Crystal; Space group; System; Functional; Remark; Result
ScIr2Zn2; I4/mmm; (001) surface; ML-r²SCAN; -; surface formation energy 1.08 J/m²
amorphous Si76Sr19Ge5 oxide; -; -; ML-r²SCAN; a learned potential made the glass; DC dielectric constant 5.91